Formula & Method & Remark & Work per unit area to separate the interface into two free surfaces [J m-2] \\
\hline
Fd-3m C(111) covered by Fm-3m PbS(111), lattice match 2 & ML-r2SCAN+rVV10 & this method failed a lab check & 1.44 \\